Estimated by a model fitted to DFT

At the estimated r2SCAN+rVV10 level, an orthorhombic AlO₂H(100)/orthorhombic GeSe(100) stack shows a work of separation of 0.3 J/m².

According to estimated r2SCAN+rVV10, Ir(111) on SrF2(111) (fluorite structure) (remark: this method failed a lab check: a work of adhesion's change between two substrates) has a work of separation of 0.56 J/m².

At the estimated r2SCAN+rVV10 level, a tetragonal MgF₂(100)/tetragonal ZnGeP₂(110) stack shows a work of separation of 0.27 J/m².

At the estimated r2SCAN+rVV10 level, Ru(0001) on ZrO2-ended BaZrO3(001) (cubic perovskite structure) (remark: this method failed a lab check: a work of adhesion's change between two substrates) shows a work of separation of 1.43 J/m².

According to estimated r2SCAN+rVV10, a γ′-Cu₃Al(001)/tetragonal Cu₂ZnGeS₄(001) stack (remark: this method failed a lab check: work of separation) has a work of separation of 1.12 J/m².

At the estimated r2SCAN+rVV10 level, a tetragonal MnIr(112)/TiO₂(101) [I4₁/amd] stack (remark: this method failed a lab check: work of separation) shows a work of separation of 1.66 J/m².

At the estimated r2SCAN+rVV10 level, Pnma CaTiO3(001) on P21/c Ba2TiO4(10-1) shows a work of separation of 1.21 J/m².

At the estimated r2SCAN+rVV10 level, an orthorhombic Pd₃B(110)/marcasite-type OsSb₂(101) stack (remark: this method failed a lab check: work of separation) shows a work of separation of 2.68 J/m².

At the estimated r2SCAN+rVV10 level, a tetragonal Zr₉S₂(001)/fcc Pb(100) stack shows a work of separation of 2.5 J/m².

According to estimated r2SCAN+rVV10, a tetragonal Co₂B(110)/antiperovskite Ti₃InN(100) stack has a work of separation of 4.47 J/m².

According to estimated r2SCAN+rVV10, a TaN(101̄1) [P6̄m2]/tetragonal SnO(001) stack (remark: this method failed a lab check: work of separation) has a work of separation of 1.81 J/m².

According to estimated r2SCAN+rVV10, a trigonal La₂O₂S(011̄1)/ilmenite-type CaSnO₃(011̄2) stack has a work of separation of 1.18 J/m².

According to estimated r2SCAN+rVV10, a MAX-phase Ti₂AlN(0001)/orthorhombic Cu₃Sn(100) stack has a work of separation of 3.88 J/m².

According to estimated r2SCAN+rVV10, an AlB2-type YSi₂(101̄1)/tetragonal PrOBr(001) stack (remark: this method failed a lab check: work of separation) has a work of separation of 0.27 J/m².

At the estimated r2SCAN+rVV10 level, P-3m1 HfTe2(0001) on P63/mmc Tb(0001) shows a work of separation of 1.78 J/m².

At the estimated r2SCAN+rVV10 level, a tetragonal Ta₅Si₃(110)/cubic HfO₂(110) stack (remark: this method failed a lab check: work of separation) shows a work of separation of 2.55 J/m².

At the estimated r2SCAN+rVV10 level, an orthorhombic Ca₂Sn(001)/β-BaCu₄S₃(010) stack shows a work of separation of 1 J/m².

According to estimated r2SCAN+rVV10, a tetragonal Cu₂CdSiTe₄(001)/cubic CuI(100) stack has a work of separation of 0.78 J/m².

At the estimated r2SCAN+rVV10 level, a B20 PdGa(110)/monoclinic Ba₃As₁₄(010) stack (remark: this method failed a lab check: work of separation) shows a work of separation of 1.14 J/m².

According to estimated r2SCAN+rVV10, a tetragonal MoSi₂(110)/tetragonal TiAl₃(001) stack has a work of separation of 3.89 J/m².

According to estimated r2SCAN+rVV10, Cmcm Pd3S(001) on Fm-3m NbN(100) has a work of separation of 1.87 J/m².

At the estimated r2SCAN+rVV10 level, a hexagonal Zr₅Si₃(101̄0)/orthorhombic LaCrO₃(100) stack (remark: this method failed a lab check: work of separation) shows a work of separation of 3.37 J/m².

According to estimated r2SCAN+rVV10, a WC-type MoP(101̄0)/wurtz-stannite Cu₂HgSiSe₄(010) stack (remark: this method failed a lab check: work of separation) has a work of separation of 0.86 J/m².

According to estimated r2SCAN+rVV10, I4/m Nb5Te4(100) on P4/nmm TaMoN(001) has a work of separation of 0.61 J/m².

At the estimated r2SCAN+rVV10 level, a cubic LaMg(110)/perovskite YScO₃(100) stack (remark: this method failed a lab check: work of separation) shows a work of separation of 1.85 J/m².

According to estimated r2SCAN+rVV10, a NaCl-type NaH(100)/tetragonal ZnF₂(101) stack has a work of separation of 0.77 J/m².

According to estimated r2SCAN+rVV10, Cu(001) on a Si-terminated Mo₅Si₃(110) (W5Si3 structure) substrate (remark: this method has passed no lab check, and failed one on pairs that react) has a work of separation of 3.18 J/m².

At the estimated r2SCAN+rVV10 level, an AlB2-type ThNi₂(0001)/orthorhombic ZrSi(001) stack shows a work of separation of 4.14 J/m².

At the estimated r2SCAN+rVV10 level, a rhombohedral Ni₃C(011̄2)/cubic RuGe(110) stack (remark: this method failed a lab check: work of separation) shows a work of separation of 3.51 J/m².

At the estimated r2SCAN+rVV10 level, Fd-3m LaPt2(111) on P-3m1 TiTe2(0001) shows a work of separation of 1.52 J/m².

According to estimated r2SCAN+rVV10, Al(001) on a B-terminated MgB₂(101̄4) (aluminium diboride structure) substrate (remark: this method has passed no lab check, and failed one on pairs that react) has a work of separation of 1.77 J/m².

According to estimated r2SCAN+rVV10, a tetragonal Ta₂B(211)/cubic LiCl(100) stack (remark: this method failed a lab check: work of separation) has a work of separation of 0.6 J/m².